Within ML-DFT (r2SCAN), tetragonal La7AlFe14Ge22 (I-42m, no. 121) is found to have a mean linear thermal expansion at 300 K of 13.1 ppm/K.
tetragonal CaAl3Ge (I4mm, no. 107) was studied in ML-r2SCAN, quasi-harmonic to first order, where its mean linear thermal expansion at 300 K by r2SCAN equals 17.4 10⁻⁶/K.
Within ML-r2SCAN, quasi-harmonic to first order, cubic Mn2CrGa (F-43m, no. 216) is found to have a mean linear thermal expansion at 300 K by r2SCAN of 17.1 10⁻⁶/K.
Within ML-DFT (r2SCAN), monoclinic Au2SiS3 (Cc, no. 9) is found to have a mean linear thermal expansion at 300 K of 12.0 ppm/K.
Within ML-DFT (r2SCAN), monoclinic AgFeO2 (Cm, no. 8) is found to have a mean linear thermal expansion at 300 K of 5.9 ppm/K.
hexagonal CrB2 (P6/mmm, no. 191) was studied in ML-DFT (r2SCAN), where its mean linear thermal expansion at 300 K equals 6.6 ppm/K.
Ca2PtGe (P21/m) was studied in ML-r2SCAN, quasi-harmonic to first order, where its mean linear thermal expansion at 300 K by r2SCAN equals 14.2 10⁻⁶/K.
rhombohedral Co10Sn26Pd9 (R3, no. 146) was studied in ML-DFT (r2SCAN), where its mean linear thermal expansion at 300 K equals 12.5 ppm/K.
MgBe2AlP2N (P31m) was studied in ML-r2SCAN, quasi-harmonic to first order, where its mean linear thermal expansion at 300 K by r2SCAN equals 8.5 10⁻⁶/K.
Within ML-r2SCAN, quasi-harmonic to first order, monoclinic Hf3MnGa8CuPd3 (Cm, no. 8) is found to have a mean linear thermal expansion at 300 K by r2SCAN of 12.8 10⁻⁶/K.
monoclinic Sc4GeS4 (C2/m, no. 12) was studied in ML-r2SCAN+rVV10, quasi-harmonic to first order, where its mean linear thermal expansion at 300 K by r2SCAN equals 11.1 10⁻⁶/K.
Within ML-r2SCAN, quasi-harmonic to first order, cubic Al3Fe20B3Te3 (F-43m, no. 216) is found to have a mean linear thermal expansion at 300 K by r2SCAN of 12.9 10⁻⁶/K.
tetragonal In2Fe9Cu3Pd10 (P-4m2, no. 115) was studied in ML-r2SCAN, quasi-harmonic to first order, where its mean linear thermal expansion at 300 K by r2SCAN equals 13.4 10⁻⁶/K.
Within ML-DFT (r2SCAN), tetragonal Nb6Te4PdS6 (P42/mmc, no. 131) is found to have a mean linear thermal expansion at 300 K of 9.1 ppm/K.
tetragonal NiTi6N4 (I4/mmm, no. 139) was studied in ML-r2SCAN, quasi-harmonic to first order, where its mean linear thermal expansion at 300 K by r2SCAN equals 7.0 10⁻⁶/K.
Within ML-r2SCAN, quasi-harmonic to first order, cubic Ta3Zr (Pm-3n, no. 223) is found to have a mean linear thermal expansion at 300 K by r2SCAN of 6.2 10⁻⁶/K.
Within ML-r2SCAN, quasi-harmonic to first order, orthorhombic Mn2TaB2 (Cmmm, no. 65) is found to have a mean linear thermal expansion at 300 K by r2SCAN of 7.1 10⁻⁶/K.
Within ML-r2SCAN, quasi-harmonic to first order, tetragonal Hf5Sc7Ti14B15N17 (P4/mmm, no. 123) is found to have a mean linear thermal expansion at 300 K by r2SCAN of 6.5 10⁻⁶/K.
Within ML-r2SCAN, quasi-harmonic to first order, tetragonal Cd2Ni4BeSb (P4/mmm, no. 123) is found to have a mean linear thermal expansion at 300 K by r2SCAN of 17.3 10⁻⁶/K.
hexagonal InSi3B5Pd6Au (P-6m2, no. 187) was studied in ML-r2SCAN, quasi-harmonic to first order, where its mean linear thermal expansion at 300 K by r2SCAN equals 10.8 10⁻⁶/K.
Within ML-r2SCAN, quasi-harmonic to first order, orthorhombic GdEr7B24O48 (Pmn21, no. 31) is found to have a mean linear thermal expansion at 300 K by r2SCAN of 3.9 10⁻⁶/K.
tetragonal LuTi4N5 (I4/m, no. 87) was studied in ML-r2SCAN, quasi-harmonic to first order, where its mean linear thermal expansion at 300 K by r2SCAN equals 7.9 10⁻⁶/K.
cubic V2Pt (Fd-3m, no. 227) was studied in ML-r2SCAN, quasi-harmonic to first order, where its mean linear thermal expansion at 300 K by r2SCAN equals 7.4 10⁻⁶/K.
Within ML-DFT (r2SCAN), orthorhombic SrFe2C2 (Fddd, no. 70) is found to have a mean linear thermal expansion at 300 K of 7.1 ppm/K.
cubic NaSrIrH6 (F-43m, no. 216) was studied in ML-r2SCAN, quasi-harmonic to first order, where its mean linear thermal expansion at 300 K by r2SCAN equals 22.3 10⁻⁶/K.
Within ML-r2SCAN, quasi-harmonic to first order, rhombohedral Ru5Rh4 (R-3m, no. 166) is found to have a mean linear thermal expansion at 300 K by r2SCAN of 7.7 10⁻⁶/K.
Within ML-r2SCAN, quasi-harmonic to first order, hexagonal FeRhO3 (P63/mmc, no. 194) is found to have a mean linear thermal expansion at 300 K by r2SCAN of 5.0 10⁻⁶/K.
orthorhombic MgCd3O4 (Pmn21, no. 31) was studied in ML-DFT (r2SCAN), where its mean linear thermal expansion at 300 K equals 3.4 ppm/K.
Within ML-DFT (r2SCAN), tetragonal NaVInCo (P-4m2, no. 115) is found to have a mean linear thermal expansion at 300 K of 19.2 ppm/K.
Within ML-DFT (r2SCAN), orthorhombic YNi4Sn (Cmmm, no. 65) is found to have a mean linear thermal expansion at 300 K of 11.7 ppm/K.
triclinic Ga3InO6 (P-1, no. 2) was studied in ML-DFT (r2SCAN), where its mean linear thermal expansion at 300 K equals 5.2 ppm/K.
Within ML-r2SCAN+rVV10, trigonal ZrPb5Se3S4 (P-3m1, no. 164) is found to have a mean linear thermal expansion at 300 K of 15.8 ppm/K.